A fitted model's guesses for materials that may not exist (not first-principles results):

- Cd0.6875Hg0.3125Se/AlSb heterostructure, (001) orientation, at the in-plane lattice constant of InAs0.25P0.75: ML-HSE06 with spin–orbit coupling (remark: this method failed a lab check) conduction band offset Ec(AlSb) − Ec(Hg0.3125Cd0.6875Se) 1.36 eV